Zn3Cd/a-HfO2 stack / ML-r²SCAN (remark: a learned potential made the glass; this method failed a lab check) / eWF 3.77 eV
Ga3Ti on amorphous HfSiO4 with 7 O/nm² between them / ML-r²SCAN (remark: a learned potential made the glass; this method failed a lab check) / eWF 4.71 eV
Sn3Al/a-HfO2 stack / ML-r²SCAN (remark: a learned potential made the glass; this method failed a lab check) / eWF 3.80 eV
crystalline Rh3YN4/a-Al2O3 stack, with 2 O/nm² at the interface / ML-r²SCAN (remark: a learned potential made the glass; this method failed a lab check) / eWF 4.39 eV
crystalline Pt3W on amorphous Al2O3 with 7 O/nm² between them / ML-r²SCAN (remark: a learned potential made the glass; this method failed a lab check) / eWF 6.33 eV
Cd3Ti/a-Al2O3 stack / ML-r²SCAN (remark: a learned potential made the glass; this method failed a lab check) / eWF 3.74 eV
Ti3Mg/a-HfSiO4 stack / ML-r²SCAN (remark: a learned potential made the glass; this method failed a lab check) / eWF 3.74 eV
Pd3Cu on amorphous SiO2 / ML-r²SCAN (remark: a learned potential made the glass; this method failed a lab check) / eWF 4.73 eV
VW on amorphous Al2O3 / ML-r²SCAN (remark: a learned potential made the glass; this method failed a lab check) / eWF 3.94 eV
crystalline MoScN2/a-ZrO2 stack / ML-r²SCAN (remark: a learned potential made the glass; this method failed a lab check) / eWF 3.66 eV
Nb3Ni/a-HfSiO4 stack / ML-r²SCAN (remark: a learned potential made the glass; this method failed a lab check) / eWF 4.12 eV
crystalline TiN/a-HfO2 stack / ML-r²SCAN (remark: a learned potential made the glass; this method failed a lab check) / eWF 3.67 eV
AuCr/a-HfSiO4 stack / ML-r²SCAN (remark: a learned potential made the glass; this method failed a lab check) / eWF 4.55 eV
Sb3Y/a-ZrO2 stack / ML-r²SCAN (remark: a learned potential made the glass; this method failed a lab check) / eWF 3.94 eV
largely disordered Sc3Os/a-Al2O3 stack, with 2 O/nm² at the interface / ML-r²SCAN (remark: a learned potential made the glass; this method failed a lab check) / eWF 3.35 eV
Ru3Mo/a-HfO2 stack / ML-r²SCAN (remark: a learned potential made the glass; this method failed a lab check) / eWF 4.25 eV